compound, symmetry, case, theory, remark, result
ThPdAu2, Pmmn, (001) surface, ML-r²SCAN, -, surface formation energy 1.1 J/m^2
Ba0.5Ca0.5TiO3/PbZr0.25Ge0.75O3 on SrSnO3(001), -, -, an ML model of a dielectric-dependent hybrid + SOC, this method failed a lab check, ΔEv (Ba0.5Ca0.5TiO3 relative to PbZr0.25Ge0.75O3) -0.6 eV